Within ML-r2SCAN+rVV10 with HSE06 band edges, a substitutional lithium impurity at the magnesium site in CuCd3Mg9YSe14 (space group Pmn21) (remark: further charges may be stable) is found to have an E(0/−1) - E_VBM of 0.66 eV. The sulfur self-interstitial in Ta4SiS2O10 (space group P-1) was studied in ML-hybrid DFT (HSE06) (remark: further charges may be stable), where its E(0/−1) - E_VBM equals 2.06 eV.